Machine-learned estimates follow: all values approximate what the named method would give, and none is a calculation or measurement. Some random noise has been added.

We report the ML-predicted r²SCAN bulk-to-interface transfer energy (dopant energy at the best interface site minus that in the semiconductor) for one N atom in place of a host Si atom at the NiGe/Si(111) interface (remark: an idealized interface) as -1.51 eV.
We consider Sb at a site normally held by Si at the plane of contact between Mo2C (ζ-Fe2N type) and SiGe(100) (remark: an idealized interface), for which the ML-predicted r²SCAN interfacial segregation energy (energy at the preferred interface site, taking the semiconductor interior as zero) is about -0.7 eV.
If ML-predicted r²SCAN is used for interstitial Zn placed at the ScGe (CrB type)-on-SiGe(100) interface (remark: an idealized interface), the resulting segregation energy is -0.9 eV.
The ML-predicted r²SCAN number for the interfacial segregation energy of an extra Li atom between lattice sites at the interface that Si(100) forms with amorphous Y0.6B0.4O1.5 (remark: an idealized interface; a learned potential made the glass) is -1.3 eV.
We consider Au at an interstitial site at the Ge(111) face beneath a layer of ZrGe (FeB type) (remark: an idealized interface), for which the ML-predicted r²SCAN segregation energy (energy change on moving the dopant from inside the semiconductor to its most stable interface site) is -1.4 eV.
For a system consisting of Zn on the Si sublattice at the interface that Si(100) forms with Rh3Se8 (remark: an idealized interface), the ML-predicted r²SCAN dopant segregation energy is -1.96 eV.
The ML-predicted r²SCAN prediction for the segregation energy per atom (most stable interface position minus a position inside the semiconductor) of the Al-on-Ge substitution at the buried interface of Pt3Sn-covered Ge(110) (remark: an idealized interface) is about -2.00 eV.
Result for interstitial Li at an interface site in the WGe2 (MoSi2 type)/Si(110) stack (remark: an idealized interface), ML-predicted r²SCAN level, segregation energy (negative when the best interface site is more stable than a site inside the semiconductor): -0.5 eV.
